Predictions of a model fitted to DFT.

a film of ZrOS (110) (P2_13) on Si (111) (Fd-3m) was studied in ML-r²SCAN+rVV10 with HSE06 band edges, where its conduction offset (film less substrate) equals 0.16 eV.
a film of CaCl2 (110) (Pnnm) on LiCl (100) (Fm-3m) was studied in ML-r²SCAN+rVV10 with HSE06 band edges, where its conduction offset (film less substrate) equals -1.02 eV.
a film of YNbO4 (010) (C2/c) on CaO2 (001) (I4/mmm), fit 2 was studied in ML-r²SCAN+rVV10 with HSE06 band edges, where its conduction offset (film less substrate) equals -1.43 eV.
Within ML-r²SCAN+rVV10 with HSE06 band edges, a film of KMgF3 (100) (Pm-3m) on CsS (101) (Immm) is found to have a conduction offset (film less substrate) of 2.23 eV.
a film of LiI (100) (Fm-3m) on Ba3V2O8 (0001) (R-3m) was studied in ML-r²SCAN+rVV10 with HSE06 band edges, where its conduction offset (film less substrate) equals 1.10 eV.
a film of BaTiO3 (110) (P4mm) on GdVO4 (100) (I4_1/amd) was studied in ML-r²SCAN+rVV10 with HSE06 band edges (remark: 4f levels left out), where its conduction offset (film less substrate) equals -0.15 eV.
a film of Bi2Te2Se (0001) (R-3m) on Ca2Si (001) (Pnma) was studied in ML-r²SCAN+rVV10 with HSE06 band edges, where its conduction offset (film less substrate) equals -1.44 eV.
Within ML-r²SCAN+rVV10 with HSE06 band edges, C2/c Al2Ge2O7(11-1) on Imma Zn2SnO4(010) [spinel (110)] is found to have a conduction offset (film less substrate) of 1.61 eV.